Formula & Space group & System & Theory & Solution energy relative to the elemental solute [eV] \\
\hline
Fe & Pm-3n & dilute Sn solute & ML-DFT-r2SCAN & 0.76 \\